Properties predicted by machine learning.

| compound | symmetry | system | theory | remark | result |
|---|---|---|---|---|---|
| melt-quenched amorphous B₀.₆₃Si₀.₃₇O₁.₂₀₅N₀.₃₂ | - | - | ML-r2SCAN with HSE06's shift | a learned potential made the glass; this method failed a lab check | predicted optical band gap E_g from the Tauc plot 5.58 eV |
| Ag₃Cu₂Ni₂Sn | P4̄m2 | (111) surface | an ML model of the study of adsorption in HSE06 (starting from r2SCAN's structures) | - | energy of hydrogen adsorption with the Heyd–Scuseria–Ernzerhof (HSE06) functional -0.54 eV |
| single-layer BiOBr on a Rh(111) electrode | - | - | ML-r2SCAN+rVV10 | - | unrelaxed work of separation W_sep 0.60 J/m^2 |
| Cd₃O₁₅Si₃Sn₂Sr₂ | P2₁/c | - | ML-r2SCAN | without LO-TO splitting | highest phonon wavenumber at q = 0 (without LO–TO splitting) 1006 cm^-1 |
| CdPSeY | R3m | - | ML-r2SCAN+rVV10 | - | direction-averaged phonon thermal conductivity of the isotopically pure crystal at 300 K from the Boltzmann transport equation with r2SCAN 5.4 W m⁻¹ K⁻¹ |
| melt-quenched amorphous Al₄₇C₄₇H₆ (at.%, ρ = 2.462 g/cm³) | - | - | ML-r2SCAN+rVV10 | a learned potential made the glass | ΔE_f 0.12 eV atom⁻¹ |
| melt-quenched amorphous Al₀.₅₈Si₀.₃₁Zr₀.₁₁O₁.₁₆N₀.₃₆₆ | - | - | ML-r2SCAN+rVV10 | a learned potential made the glass | elastic modulus 150 GPa |
| AlB₂Ti₂ | P6̄m2 | (101̄1) surface | an ML model of the study of adsorption in HSE06 (starting from r2SCAN's structures) | - | energy of hydrogen adsorption with the Heyd–Scuseria–Ernzerhof (HSE06) functional -1.21 eV |